Neural-network predictions for materials that may not exist.

Calculations on I4/mmm Ca4P2O(101) on R-3m AgScO2(0001) with ML-r2SCAN+rVV10 with HSE06 band edges yield a valence band offset ΔEv (positive if lower in AgScO2) of 1.76 eV.
Calculations on amorphous Si49Al43B8 oxide with ML-r2SCAN (remark: a learned potential made the glass) yield a dielectric constant κ (static) of 5.21.
Calculations on monoclinic As2Te3(100) on a TiO2(101) [P42/mnm] substrate with ML-r2SCAN+rVV10 with HSE06 band edges yield a valence band offset ΔEv (positive if lower in TiO2) of 2.33 eV.
Calculations on AlScP2(100) [P-4m2] [zincblende (110)] on an olivine-type Ca2GeO4(010) substrate with ML-r2SCAN+rVV10 with HSE06 band edges yield a valence band offset ΔEv (positive if lower in Ca2GeO4) of 3.11 eV.